Machine-learning estimates, not calculations

| compound | theory | remark | interfacial work of separation [J m⁻²] |
|---|---|---|---|
| cubic ScPt(110) on top of cubic YB₆(110) | ML-estimated r2SCAN+rVV10 | - | 3.08 |
| hexagonal Pt₂Si₃(0001) on top of hexagonal BaAgP(0001) | ML-estimated r2SCAN+rVV10 | this method failed a lab check: work of separation | 0.86 |
| cubic PtAl(110) on top of tetragonal Ca₄Sb₂O(001) | ML-estimated r2SCAN+rVV10 | this method failed a lab check: work of separation | 1.6 |
| cubic ZrRu(110) on top of orthorhombic PdGe(111) | ML-estimated r2SCAN+rVV10 | - | 3.57 |
| bcc Ta(110) on top of orthorhombic PbCl₂(001) | ML-estimated r2SCAN+rVV10 | this method failed a lab check: work of separation | 1.63 |
| cubic TiIr₃(100) on top of cubic HfW₂(100) | ML-estimated r2SCAN+rVV10 | - | 6.3 |
| Fd-3m C(110) on P21/m PbTi3O7(100) | ML-estimated r2SCAN+rVV10 | - | 0.73 |
| monoclinic Co₂Al₉(001) on top of monoclinic BiSe₂(101̄) | ML-estimated r2SCAN+rVV10 | this method failed a lab check: work of separation | 1.76 |